Surrogate-model predictions

- alpha-Al2O3 [R-3c], Be_i-Cu_i complex: surrogate HSE06 (remark: shallow levels aren't counted) depth of the +1/-1 level below the CBM 0.92 eV
- w-AlN, B occupying one Al site adjacent to Sr substituting for Al: ML-HSE06 (remark: shallow levels aren't counted) energy of the +2/+1 transition below the conduction band bottom 5.52 eV